# Output of a DFT surrogate (not calculations)

formula & symmetry & theory & remark & ω$_{max}$(Γ) [cm⁻¹] \\
\hline
Ca$_4$GeI$_4$ & #115 & ML-r2SCAN+rVV10 & without LO-TO splitting & 219 \\